| crystal | space group | method | stiffness coefficient c33 [GPa] |
|---|---|---|---|
| strontium manganese silicide (Sr2MnSi2) | C2/m | ML-r2SCAN | 91 |
| La2Co2SiP2 | P4/nmm | ML-r2SCAN | 117 |